Surrogate-model predictions

ZrTe2 (0001)/NaLuS2 (0001) / surrogate r²SCAN+rVV10 (remark: this method failed a lab check: work of separation) / work of separation: 0.39 J m⁻²
P63/mmc Ti3Al(0001) on P6/mmm YCu5(10-10) / surrogate r²SCAN+rVV10 / work of separation: 3.34 J m⁻²
P2/c YTaO4(010) on P63mc AlN(0001)A / surrogate r²SCAN+rVV10 / work of separation: 1.73 J m⁻²
Ga (010) bonded to MoB2 (01−12) / surrogate r²SCAN+rVV10 (remark: this method has passed no lab check, and failed one on pairs that react) / work of separation: 2.7 J m⁻²
Ti2AlN (0001)/Th (100) / surrogate r²SCAN+rVV10 / work of separation: 3.07 J m⁻²
Sc5Ge3 (0001)/ZnGeO3 (0001) / surrogate r²SCAN+rVV10 (remark: this method failed a lab check: work of separation) / work of separation: 2.72 J m⁻²
WN (10-10)/V3S (100) / surrogate r²SCAN+rVV10 / work of separation: 3.1 J m⁻²
Ca (100)/Ge (100) / surrogate r²SCAN+rVV10 (remark: this method failed a lab check: work of separation) / work of separation: 3.22 J m⁻²